Machine-learning estimates, not calculations

formula & method & remark & interfacial work of separation [J m⁻²] \\
\hline
ZrAl3(101) on a SrHg(100) substrate & ML-estimated r²SCAN+rVV10 & - & 1.95 \\
VIr3(110) on a KH(100) substrate & ML-estimated r²SCAN+rVV10 & this method failed a lab check: work of separation & 1.47 \\
Cmcm ZrSi2(010) on Fd-3m La2Sn2O7(100) & ML-estimated r²SCAN+rVV10 & this method failed a lab check: work of separation & 2.75 \\
P63/mmc Mg(0001) on I-42d CuInS2(101) & ML-estimated r²SCAN+rVV10 & this method failed a lab check: work of separation & 1.15 \\
YB2(10-11) on a RuAl2(001) substrate & ML-estimated r²SCAN+rVV10 & this method failed a lab check: work of separation & 2.56 \\
Mg(0001) on a ZnGeAs2(100) substrate & ML-estimated r²SCAN+rVV10 & this method failed a lab check: work of separation & 1.08 \\
Ni3Sn4(100) on a TaAs(103) substrate & ML-estimated r²SCAN+rVV10 & - & 2.22 \\
I4/mmm NbGa3(101) on Fm-3m PtSn2(111) & ML-estimated r²SCAN+rVV10 & - & 1.89 \\